Compound; Symmetry; Theory; Remark; Result
N3Ta deposited on amorphous ZrO2; -; ML-DFT (r2SCAN); a learned potential made the glass; unrelaxed work of separation 2.1 J/m²
SnTe27Zn26; P3m1; ML-hybrid DFT (HSE06); -; estimated band gap 1.4 eV